Surrogate-model predictions:

Li5Sr2Al5 (space group #187)
functional: ML-r²SCAN
ρ(300 K): 35.8 uOhm cm

C12H14BiI5N2 (space group #4)
functional: ML-r2SCAN+rVV10
hole effective mass mp*: 1.71 m0

V2MoGe (space group #131), neutral Vac_Ge, Ge-rich limit
functional: ML-r²SCAN
formation energy E_f: 4.07 eV

Zn0.5625Cd0.4375Se/InAs0.625P0.375 on CdS0.6875Se0.3125(001)
functional: ML-HSE06+SOC
remark: this method failed a lab check
band offset VBM(Zn0.5625Cd0.4375Se) − VBM(InAs0.625P0.375): -0.68 eV

amorphous B:H (50 at.% H, density 2.452 g/cm³)
functional: ML-r2SCAN+rVV10
remark: a learned potential made the glass
elastic modulus: 386 GPa

potassium tetraselenotungstate (space group #62)
functional: ML-r2SCAN+rVV10
formation energy: -0.95 eV atom⁻¹

a-Zr0.7In0.3O1.13N0.48/GaN gate stack
functional: ML-r2SCAN with hybrid band edges
remark: a learned potential made the glass; this method failed a lab check
ΔEc (Zr0.7In0.3O1.13N0.48 relative to GaN): 0.08 eV

gold (space group #194), single germanium impurity atom
functional: ML-r²SCAN
solution energy relative to the elemental solute: 0.58 eV

AgSbO3/BiAl0.25Sc0.75O3 heterojunction, (001) orientation, at the in-plane lattice constant of SrTiO3
functional: an ML model of a dielectric-dependent hybrid+SOC
remark: this method failed a lab check
band offset VBM(AgSbO3) − VBM(BiAl0.25Sc0.75O3): -0.30 eV

amorphous Sb-Te-Ge (42 at.% Te and 15 at.% Ge, balance Sb)
functional: ML-r2SCAN+rVV10
remark: a learned potential made the glass
energy of formation: 0.07 eV atom⁻¹

Ga3InP4 (space group Pmn21)
functional: ML-HSEsol
ion-clamped dielectric constant: 9.1

Ag4AsP2 (space group Cmcm)
functional: ML-r2SCAN+rVV10
formation energy: 0.13 eV atom⁻¹

BiYO4 (space group Cmmm)
functional: ML-HSE06
ion-clamped dielectric constant: 4.48

Cu4SiNi2SnS8 (space group #14)
functional: ML-r²SCAN
direction-averaged phonon thermal conductivity of the isotopically pure crystal at 300 K from the Boltzmann transport equation with r2SCAN: 3.6 W/mK

KBeH3 (space group P63/mmc), temperature: 300
functional: ML-r²SCAN
direction-averaged phonon thermal conductivity of the isotopically pure crystal at 300 K from the Boltzmann transport equation with r2SCAN: 10.4 W/mK

amorphous In-Ta (18 at.% Ta, balance In)
functional: ML-r²SCAN
remark: a learned potential made the glass
low-frequency dielectric constant: 21.5

amorphous silicon zinc germanium oxide (Si0.76Zn0.14Ge0.1O1.86)
functional: ML-r2SCAN with HSE06's shift
remark: a learned potential made the glass; this method failed a lab check
estimated E_Tauc: 5.43 eV

In0.6875Ga0.3125As/Hg0.6875Zn0.3125S heterojunction, (001) orientation, at the in-plane lattice constant of GaAs
functional: ML-HSE06+SOC
remark: this method failed a lab check
band offset VBM(In0.6875Ga0.3125As) − VBM(Hg0.6875Zn0.3125S): 0.96 eV

orthorhombic LaRh(010)/cubic ZnTe(110) Schottky contact
functional: ML-r2SCAN+rVV10 with HSE06 band edges
remark: this method failed a lab check
n-type SBH: 1.01 eV

Cd2Ga6O11 (space group #58), Sn_Ga, growth conditions most conducive to defect formation
functional: ML-r2SCAN with HSE06 band edges
remark: further charges may be stable
formation energy for EF in the middle of the band gap: -0.76 eV

amorphous C:H (5 at.% H, density 2.608 g/cm³)
functional: ML-r2SCAN+rVV10
remark: a learned potential made the glass
elastic modulus: 423 GPa

Mn3O2Ru (11-2) surface (space group #12)
functional: ML-r²SCAN
workfunction: 3.94 eV

Hf2TiC (100) surface (space group #65)
functional: ML-r²SCAN
workfunction: 4.08 eV

Mg3Zn3Sb8Mo4O24 (011) surface (space group #7)
functional: ML-r²SCAN
E_vac − E_VBM: 4.62 eV